These calculated values have been blurred a little, so none is exact

At the approximate r2SCAN level, P_int^-1 in AlN (space group P63mc) (wurtzite) shows a kinetic barrier to long-range diffusion (in all three dimensions) of 0.96 eV.
At the approximate r2SCAN level, C interstitial, q = 0 in α-quartz SiO2 (remark: The r2SCAN search in 72 sites also met a path whose top is at only about 2.5 eV; The lowest form's or the saddle's largest moves, in the smaller cell and then in HSE06, add up to over 0.8 Å, so HSE06's value is less sure) shows a migration enthalpy (in all three dimensions) of 3.66 eV.
According to approximate r2SCAN, vacancy-assisted Ge on Ti sites (with V_Ti) in hcp Ti has an activation energy for migration (within the (0 0 1) plane) of 0.65 eV.
At the approximate HSE06 level, interstitially diffusing B with charge +3 in HfO2 (space group P21/c) (monoclinic) shows a kinetic barrier to long-range diffusion (along [0 0 1]) of 0.83 eV.
According to approximate r2SCAN, interstitial N diffusion in CdTe (space group F-43m) (zinc-blende, charge 0, unpaired electrons: 1) (remark: The search reached its limit of time before it had tried every likely hop, so a lower path is likelier than usual) has an energy barrier for diffusion (excluding formation) (in all three dimensions) of 1.24 eV.
According to approximate HSE06, the +1 state of Cl in interstitial configuration in SiC (3C) has an activation energy for migration (in all three dimensions) of 1.66 eV.
According to approximate r2SCAN, interstitial Cu atoms in charge state +1 in zinc-blende InP has a migration barrier (in all three dimensions) of 0.33 eV.
According to approximate HSE06, the B interstitial, q = -1 in ZrSiO4 (space group I41/amd) (zircon-type) has a migration barrier (in all three dimensions) of 0.95 eV.
According to approximate HSE06, the +1 state of Zr atom at an interstitial site in zinc-blende ZnSe (unpaired electrons: 3) (remark: The search reached its limit of time before it had tried every likely hop, so a lower path is likelier than usual; If the spin changes on the way, to 1 unpaired electrons, the barrier in r2SCAN could be as low as 0.78 eV) has a hopping barrier for long-range diffusion (in all three dimensions) of 1.5 eV.
At the approximate r2SCAN level, As on interstitial sites in charge state +3 in LaAlO3 (space group R-3c) (rhombohedral) (remark: At the highest saddle the closed shell isn't the lowest electronic state) shows a diffusion barrier (in all three dimensions) of 1.02 eV.
At the approximate r2SCAN level, Cu interstitial [+2] in SnO2 (rutile, unpaired electrons: 1) shows a long-range migration barrier (along [0 0 1]) of 0.47 eV.